According to ML-r²SCAN with HSE06 band edges, substitutional magnesium on the aluminum site (MgAl) in α-spodumene (LiAlSi2O6) (remark: further charges may be stable) has an acceptor level (1-/0) above E_v of 1.82 eV.
At the ML-HSE06 level, substitutional antimony on the tin site (SbSn) in kesterite Cu2BeSnSe4 (remark: further charges may be stable) shows an acceptor level (1-/0) above E_v of 1.09 eV.
According to ML-r²SCAN with HSE06 band edges, substitutional zinc on the gallium site (ZnGa) in Y7GaO12 [C2/c, No. 15] (remark: further charges may be stable) has an acceptor level (1-/0) above E_v of 1.27 eV.
According to ML-r²SCAN+rVV10 with HSE06 band edges, a missing indium atom (VIn) in indium(II) telluride (InTe) [C2/m, No. 12] (remark: further charges may be stable) has an acceptor level (1-/0) above E_v of 0.07 eV.